Machine-learning estimates, not calculations

Within estimated HSE06, a lanthanum substitutional on zirconium neighboring a lithium substitutional on hafnium in ordered Hf0.5Zr0.5O2 (Pc) (an ordered alloy) (remark: shallow levels aren't counted) is found to have a (2-/4-) charge transition level above the VBM of 2.02 eV. A chlorine substitutional on carbon neighboring a zinc substitutional on carbon in 3C-silicon carbide (F-43m) was studied in surrogate HSE06 (remark: shallow levels aren't counted), where its (+/0) charge transition level above the VBM equals 2.05 eV. A bromine substitutional on oxygen neighboring a zinc substitutional on lanthanum in hexagonal lanthanum oxide (P-3m1) was studied in surrogate HSE06 (remark: shallow levels aren't counted), where its (4+/2+) charge transition level above the VBM equals 0.43 eV. Interstitial manganese neighboring a nitrogen interstitial in wurtzite gallium nitride was studied in ML-estimated HSE06 (remark: shallow levels aren't counted), where its (3+/2+) charge transition level above the VBM equals 0.51 eV. Na on Si's site next to Zr on Si's site in α-quartz SiO2 (P3221) was studied in ML-HSE06 (remark: shallow levels aren't counted), where its (-/2-) charge transition level above the VBM equals 3.97 eV. Within ML-HSE06, a gallium substitutional on nitrogen neighboring a manganese substitutional on aluminum in wurtzite aluminum nitride (P6_3mc) (remark: shallow levels aren't counted) is found to have a (3+/2+) charge transition level above the VBM of 1.12 eV. An oxygen interstitial neighboring interstitial vanadium in baddeleyite (zirconia) was studied in ML-estimated HSE06 (remark: shallow levels aren't counted), where its (3+/+) charge transition level above the VBM equals 1.64 eV. A sulfur substitutional on oxygen neighboring interstitial vanadium in baddeleyite-type hafnium oxide was studied in ML-predicted HSE06 (remark: shallow levels aren't counted), where its (0/-) charge transition level above the VBM equals 4.76 eV.